Estimates, from a fitted model

For each compound: ML-estimated C12 [gigapascals]; ML-estimated highest Raman-active frequency [THz]; ML-estimated volume per atom [Å³]; ML-estimated room-temperature thermal conductivity [W m⁻¹ K⁻¹]; ML-estimated formation enthalpy [eV/atom]
Zn₀.₉₂Cd₀.₀₈S (No. 186): 58 10.3 20 7.1 -1.03
Sr₀.₉₂Ba₀.₀₈Cl₂: 19 6.07 28 1.45 -2.88
VGaO₄: 90 29.7 11.9 3.86 -2.29
Cs₄HgCl₆: 8 7.04 36 0.380 -1.89
Rb2AgDyCl6 (Fm-3m): 17 8.84 30 0.53 -2.12
Ni₀.₇₇Au₀.₂₃: 150 7.75 12.3 77 0.00
SiSe3O8: 18 29.3 13.3 2.98 -1.38
Cu0.4Xe0.6: 14 5.21 31 1.91 -0.04
Nb0.35Be2.65: 25 24.6 9.1 58 -0.21
NiClF: 47 14.5 15.6 5.1 -1.60
Dy0.9Sm0.1AgO2: 66 18.3 16.4 3.09 -2.48
Pt₀.₆Sn₀.₄: 130 6.37 18.6 22.7 -0.57
Cu₃₃Sb₉P: 90 7.56 14.5 24.2 -0.03
CdSiPt: 100 10.0 17.3 24.0 -0.44
Co₂.₈₅Ni₀.₁₅O₄ (No. 227): 170 20.1 9.4 9.1 -1.35
Nb₀.₇Mo₀.₃: 150 7.80 17.2 66 -0.08